A machine-learned model estimated all of the following values to approximate the stated functional; they are not calculations or measurements. Some random noise has been added.

If you need the bulk-to-interface transfer energy (dopant energy at the best interface site minus that in the semiconductor) for one boron atom in an interstitial position placed at the a-HfO1.22N0.52-on-SiGe (001) interface (remark: an idealized interface; a learned potential made the glass), ML-DFT-r2SCAN gives -3.5 eV.
The ML-DFT-r2SCAN value of the interface segregation energy (referenced to the dopant inside the semiconductor, negative if the best interface site attracts it) for a single sodium interstitial at the interface of silicon (001) with an overlayer of PdSn3 (relaxed from COD 1536193) (remark: an idealized interface) is -1.6 eV.
Checked the ML-DFT-r2SCAN interface segregation energy (lowest-energy interface site minus semiconductor bulk site) for an extra chromium atom between lattice sites at the interface that germanium (001) forms with gadolinium monosilicide (remark: an idealized interface) and got about -3.78 eV.
The ML-DFT-r2SCAN data give the segregation energy (dopant energy at the best interface site minus that inside the semiconductor) for an interstitial hafnium atom in the interfacial region of ytterbium (fcc)/silicon (110) (remark: an idealized interface) as -2.7 eV.
[ML-DFT-r2SCAN] The segregation energy (energy change on moving the dopant from inside the semiconductor to its most stable interface site) for tantalum at an interstitial site in the interfacial region of IrGe (MnP type)/germanium (110) (remark: an idealized interface) is about -3.1 eV.
ML-DFT-r2SCAN segregation energy (best interface site versus semiconductor bulk, negative values favour pile-up) for an interface between VSn2 and germanium (111) containing interstitial zirconium (remark: an idealized interface): -2.2 eV.
This section concerns an interstitial carbon atom at the interface of germanium (001) with an overlayer of cobalt disilicide (fluorite type) (remark: an idealized interface), whose dopant segregation energy (positive if the dopant prefers the semiconductor interior to every interface site) in ML-DFT-r2SCAN is -3.7 eV.
For reference, the ML-DFT-r2SCAN bulk-to-interface segregation energy for an interstitial iron atom at the interface of triiron silicide on silicon (111) (remark: an idealized interface) is about -3.5 eV.
For a system consisting of an extra sulfur atom between lattice sites at the interface of barium (bcc) on SiGe (110) (remark: an idealized interface), the ML-DFT-r2SCAN interfacial segregation energy (energy at the preferred interface site, taking the semiconductor interior as zero) is -3.9 eV.
Result for one tungsten atom in an interstitial position located at the silicon (110)/niobium digermanide boundary (remark: an idealized interface), ML-DFT-r2SCAN level, minimum segregation energy (interface minus semiconductor interior, at the most favourable site): about -2.5 eV.
The dopant segregation energy that ML-DFT-r2SCAN assigns to a single zinc atom replacing Ge at the interface of Mo3Ge (A15) on germanium (110) (remark: an idealized interface) is -0.8 eV.
ML-DFT-r2SCAN predicts the best-site segregation energy for the nitrogen-on-Si substitution at the buried interface of Sc5Si3-covered silicon (111) (remark: an idealized interface) to be -2.9 eV.
Based on ML-DFT-r2SCAN, the interfacial dopant segregation energy for the beryllium-on-Ge substitution at the boundary between germanium (001) and a film of C49-TiSi2 (remark: an idealized interface) is estimated at -1.09 eV.
With exchange and correlation described by ML-DFT-r2SCAN, the solute segregation energy (energy with the dopant at its preferred interface site less that with it in the semiconductor) for indium on the Si sublattice at the interface between a-Y0.9Hf0.1O1.55 and SiGe3 (001) (remark: an idealized interface; a learned potential made the glass) is -0.04 eV.
Within the ML-DFT-r2SCAN approximation, the interface segregation energy (referenced to the dopant inside the semiconductor, negative if the best interface site attracts it) for substitutional indium on the Si site at the interface of SiGe (110) with an overlayer of palladium (remark: an idealized interface) takes the value about -1.0 eV.
At the ML-DFT-r2SCAN level, the minimum segregation energy (interface minus semiconductor interior, at the most favourable site) for a substitutional aluminum atom in the interfacial region of titanium nitride (rock salt)/germanium (001) (remark: an idealized interface) is about -0.9 eV.
